According to ML-r2SCAN+rVV10 with HSE06 band edges, the rhombohedral Y6WO12(10-11)/orthorhombic perovskite YScO3(001) interface has a valence offset (film less substrate) of -0.48 eV.
According to ML-r2SCAN, VAu2 on CdTe(001) has an interface energy of 0.68 J/m².
According to ML-r2SCAN, Ba2LaPaO6 (P21/c, no. 14) has a mean electron effective mass of 22.1 electron masses.
According to ML-r2SCAN, amorphous Sb44Zr25Se31 (remark: a learned potential made the glass) has a static dielectric constant of 28.9.